Estimates, from a fitted model

For each compound: ML-estimated formation energy [eV/atom]; ML-estimated thermal conductivity [W/(cm K)]; ML-estimated rigidity modulus [gigapascals]
Cu3GeS5 is -0.32 0.0315 26.7
DySe is -2.08 0.208 36.1
SbBrO is -1.13 0.0148 15.1
Co6PrLa3Ge6B6 is -0.58 0.114 72
ordered Zn0.5Hg0.5O is -1.05 0.0412 22.3
Cd0.74Zn0.26S is -0.83 0.057 20.5
LiH2NTe3 is -0.25 0.0127 8.2
Al2Ce2Si2O11 is -3.43 0.056 68
Co1.66Al1.34O4 is -2.36 0.091 92
TiK2Br6 is -1.70 0.0061 7.2
AgScF4 (space group I41/a) is -3.19 0.0141 23.2
CaBr2(H2O)2 is -1.52 0.0145 11.2
SeBiCl (space group Pnma) is -0.66 0.0092 12.5
PtMn2 is -0.39 0.332 77
EuBBr6 is -1.30 0.0114 6.5
NiCr2CeRbTe6 is -0.76 0.0088 17.6
Sn3Cl4Pd2Br6 is -0.86 0.0075 6.9
Pd2N6 is 0.64 0.207 21.0
AuPbRbCs2Cl10 is -1.36 0.00468 5.7
PdNa2F6 is -2.23 0.0205 17.2
AlBrF8 is -2.16 0.0152 12.3
CoNiAs is -0.28 0.104 52
LuMg2 is -0.09 0.254 26.7
Zr2P (space group I4/mcm) is -1.21 0.144 79